Estimates, from a fitted model

For each compound: ML-estimated elastic constant C11 [GPa]; ML-estimated heat of formation [eV/atom]
Tc0.2Sn0.8: 140 -0.10
Cr5Ge3 (space group I4/mcm): 190 -0.12
TlCaF3: 90 -3.2
V2.3Ta0.7Ge: 280 -0.35
Ta2K: 110 0.30
ordered Hf0.3Zr0.7C: 470 -1.1
Nb3Fe: 320 -0.05
TlInS0.1Se1.9: 42 -0.57
CsTiNO (space group I4/mcm): 130 -2.0
Pd3La8: 52 -0.50
Pb0.8Ga0.2: 53 -0.03
Fe0.22Ni0.78: 250 -0.09
RbCl0.2Br0.8: 33 -2.1
Ca6Ag: 32 -0.10
Pt2Cd3F14: 59 -1.9
Sr2Ba3IF9: 90 -4.0